Surrogate-model predictions

Within estimated r²SCAN+rVV10, RhTe(10-10) on VB2(10-11) is found to have a work of separation of 1.57 J/m².

a film of Rh(111) on Nb2C(01−11) was studied in estimated r²SCAN+rVV10 (remark: this method has passed no lab check, and failed one on pairs that react), where its work of separation equals 4.81 J/m².

Within estimated r²SCAN+rVV10, NiSi2(110) on K3OI(110) (remark: this method failed a lab check: work of separation) is found to have a work of separation of 0.47 J/m².

Within estimated r²SCAN+rVV10, Im-3m W(110) on P63/mmc Dy(0001) is found to have a work of separation of 3.67 J/m².

Pm-3m NbO(100) on Fddd SrN6(001) was studied in estimated r²SCAN+rVV10 (remark: this method failed a lab check: work of separation), where its work of separation equals 1.66 J/m².

MnIr(101) on CaMg2Sb2(0001) was studied in estimated r²SCAN+rVV10 (remark: this method failed a lab check: work of separation), where its work of separation equals 1.81 J/m².

TmIn3(111) on bcc W(110) was studied in estimated r²SCAN+rVV10, where its work of separation equals 3.24 J/m².

Within estimated r²SCAN+rVV10, a film of Ni(111) on YOF(0001) (remark: this method failed a lab check: a work of adhesion's change between two substrates) is found to have a work of separation of 0.59 J/m².

Within estimated r²SCAN+rVV10, BeTe(111)A on Li2Te(111) is found to have a work of separation of 0.48 J/m².

NaYS2(0001) on RbLuO2(10-14) was studied in estimated r²SCAN+rVV10, where its work of separation equals 0.77 J/m².

W5Si3(100) on NbAu2(10-11) was studied in estimated r²SCAN+rVV10, where its work of separation equals 3.05 J/m².

Within estimated r²SCAN+rVV10, Zr3Al3C5(0001) on Nb3Se4(11-20) is found to have a work of separation of 1.26 J/m².